Machine-learning estimates, not calculations

crystal & functional & remark & separation work [J/m²] \\
\hline
trigonal HfTe₂ (0001)/NaCl-type NdS (100) stack & surrogate r2SCAN+rVV10 & - & 0.71 \\
tetragonal MoSi₂ (101)/cubic GeTe (100) stack & surrogate r2SCAN+rVV10 & this method failed a lab check: work of separation & 1.5 \\
Fd-3m LaNi2(111) on Fm-3m Co2FeAl(111) & surrogate r2SCAN+rVV10 & - & 2.89 \\
orthorhombic Sr₂Ta₂O₇ (010)/cubic LiBr (100) stack & surrogate r2SCAN+rVV10 & - & 0.61 \\